Crystal  Symmetry  Functional  Estimated min. direct gap [eV]
Be3MgO4  P4/mmm  ML-HSE  7.49